TiNi4Fe5 (P4/mmm, #123) by ML-r2SCAN meta-GGA => minimum unscreened ħω_p over polarizations 3.64 eV